These notes report only estimates from a machine-learned model of what the named methods would give, not calculations or measurements. Some random noise has been added.

Q: What is the estimated r2SCAN+rVV10 work of separation after relaxation for the Ag(111)/NiSi₂(111) junction incorporating S at an areal density of 4.0 nm^-2 (remark: this method has passed no lab check, and failed one on pairs that react)? A: 1.2 J/m^2.
In the estimated r2SCAN meta-GGA description of the interface between Pd(111) and polar orthorhombic hafnia-structured HfO₂(210) containing 7.9e14 S atoms per square centimetre (remark: not checked against measurements), the relaxed work of separation (cost per unit area of detaching the film, with the impurity on the more favourable face) is 0.19 J/m^2.
Checked the estimated r2SCAN meta-GGA relaxed separation work for the Ag(111)/Ti₅Si₃(10-10) junction incorporating 10.6 Cl atoms per square nanometre (remark: not checked against measurements) and got about 0.3 J/m^2.
Checked the estimated r2SCAN meta-GGA work of separation (relaxed, with the impurity staying on whichever surface gives the lower energy) for a film of Nb(110) on LiF(110) with an amount of H equivalent to 0.56 ML at the interface (remark: not checked against measurements) and got about 0.6 J/m^2.
Method: estimated r2SCAN+rVV10; property: interfacial work of separation (both surfaces relaxed, impurity retained by the one that binds it more strongly); structure: the NiAl(110)/BeAl₂O₄(100) stack with B at a coverage of 1/3 ML between the layers (remark: this method failed a lab check: a work of adhesion's change between two substrates); value: 1.60 J/m^2.
In this work, the relaxed separation energy per unit area for tetragonal zirconia-structured HfO₂(101) coated with Os(0001), with B at a coverage of 0.43 ML at the boundary (remark: this method failed a lab check: a work of adhesion's change between two substrates) at the estimated r2SCAN+rVV10 level is about 2.3 J/m^2.
Turning to Os(0001) bonded to C-terminated WC(0001) with 6.8 atoms of Mn per square nanometre in between (remark: this method has passed no lab check, and failed one on pairs that react), the estimated r2SCAN+rVV10 relaxed work of adhesion amounts to about 3.40 J/m^2.
